Learned estimates of DFT results.

Compound & Symmetry & System & Method & Remark & Result \\
\hline
glassy Ag$_{12}$Sb$_{34}$Se$_{54}$ (at.%) & - & - & ML-r2SCAN+rVV10 & a learned potential made the glass & mass density 5.65 g cm⁻³ \\
GeTi & Pnma, No. 62 & Ge diffusion via vacancies, path: the easiest & ML-r2SCAN on a learned potential's paths & - & migration energy ΔE$_{m}$ 0.61 eV \\